ML-r²SCAN with HSE06 band edges gives interstitial oxygen in ZrSb$_{2}$O$_{7}$ (Pa-3) (in the growth that favours it most) (remark: further charges may be stable) a formation energy with the Fermi level at midgap of 2.85 eV.